{"compound": "NiCuO₂", "space_group": "C2/c, No. 15", "method": "ML-DFT-r2SCAN", "estimated minimum vertical gap between the valence and conduction bands [eV]": 0.75}
{"compound": "Pb₄SrS₅", "space_group": "P4/mmm, No. 123", "method": "ML-DFT-HSE06", "estimated minimum vertical gap between the valence and conduction bands [eV]": 1.14}
{"compound": "Sn₂In₂Mn₃S₈", "space_group": "Pnma, No. 62", "method": "ML-DFT-r2SCAN", "estimated minimum vertical gap between the valence and conduction bands [eV]": 1.05}
{"compound": "Cd₂Al₄MgTe₈S", "space_group": "Pna2₁, No. 33", "method": "ML-DFT-HSE06", "estimated minimum vertical gap between the valence and conduction bands [eV]": 2.54}
{"compound": "NaAlAs2O7", "space_group": "P-1", "method": "ML-DFT-HSE06", "estimated minimum vertical gap between the valence and conduction bands [eV]": 5.44}
{"compound": "La₃AsSe₃", "space_group": "R3c, No. 161", "method": "ML-DFT-r2SCAN", "estimated minimum vertical gap between the valence and conduction bands [eV]": 1.26}
{"compound": "Al₆SiGe₂S₃", "space_group": "P4̄m2, No. 115", "method": "ML-DFT-r2SCAN", "estimated minimum vertical gap between the valence and conduction bands [eV]": 1.14}
{"compound": "Ba6CaTiAl8O21", "space_group": "P-31m", "method": "ML-DFT-HSE06", "estimated minimum vertical gap between the valence and conduction bands [eV]": 5.19}
{"compound": "AuSbS₃", "space_group": "C2/m, No. 12", "method": "ML-DFT-HSE06", "estimated minimum vertical gap between the valence and conduction bands [eV]": 0.77}
{"compound": "CsTl4Cl5", "space_group": "Pmmm", "method": "ML-r²SCAN+rVV10", "estimated minimum vertical gap between the valence and conduction bands [eV]": 2.86}
{"compound": "Ga₁₂BaO₁₉", "space_group": "P6₃mc, No. 186", "method": "ML-DFT-r2SCAN", "estimated minimum vertical gap between the valence and conduction bands [eV]": 3.08}
{"compound": "SnU4O12", "space_group": "C2/m", "method": "ML-r²SCAN+U", "estimated minimum vertical gap between the valence and conduction bands [eV]": 1.75}
{"compound": "Cs14Na10InAs9", "space_group": "P1", "method": "ML-r²SCAN+rVV10", "estimated minimum vertical gap between the valence and conduction bands [eV]": 0.94}
{"compound": "AgLi₆Cs₂As₃O₁₂", "space_group": "P4/nmm, No. 129", "method": "ML-DFT-r2SCAN", "estimated minimum vertical gap between the valence and conduction bands [eV]": 3.23}
{"compound": "Al₂ZnGeN₄", "space_group": "P1, No. 1", "method": "ML-DFT-HSE06", "estimated minimum vertical gap between the valence and conduction bands [eV]": 4.34}
{"compound": "In₁₇Be₅Se₂₈", "space_group": "P1, No. 1", "method": "ML-DFT-HSE06", "estimated minimum vertical gap between the valence and conduction bands [eV]": 0.91}
{"compound": "In₂Ge₂Se₅", "space_group": "C2/c, No. 15", "method": "ML-r²SCAN+rVV10", "estimated minimum vertical gap between the valence and conduction bands [eV]": 0.82}
{"compound": "GaSiAsSe", "space_group": "P3m1, No. 156", "method": "ML-r²SCAN+rVV10", "estimated minimum vertical gap between the valence and conduction bands [eV]": 1.58}
{"compound": "MoCr₂Sr₄S₉", "space_group": "P321, No. 150", "method": "ML-DFT-r2SCAN", "estimated minimum vertical gap between the valence and conduction bands [eV]": 0.70}
{"compound": "K3Th2InF12", "space_group": "P-1", "method": "ML-DFT-r2SCAN", "estimated minimum vertical gap between the valence and conduction bands [eV]": 4.27}
{"compound": "La2ZrO5", "space_group": "Pnma", "method": "ML-DFT-HSE06", "estimated minimum vertical gap between the valence and conduction bands [eV]": 5.27}
{"compound": "AlSb", "method": "ML-GW (G₀W₀@r²SCAN)", "estimated minimum vertical gap between the valence and conduction bands [eV]": 2.49}
{"compound": "W₂SrRaO₈", "space_group": "I4̄m2, No. 119", "method": "ML-DFT-HSE06", "estimated minimum vertical gap between the valence and conduction bands [eV]": 6.19}
{"compound": "NZP-type CaZr₄P₆O₂₄", "method": "ML-DFT-HSE06", "estimated minimum vertical gap between the valence and conduction bands [eV]": 6.38}